Surrogate-model predictions

compound	theory	remark	work of separation (WoS) [J/m²]
film of cubic YZn(110) on orthorhombic SrCaSn(100)	ML-r2SCAN+rVV10	this method failed a lab check: work of separation	1.3
film of FeB-type ZrGe(110) on trigonal Sc2C(01-11)	ML-r2SCAN+rVV10	-	2.2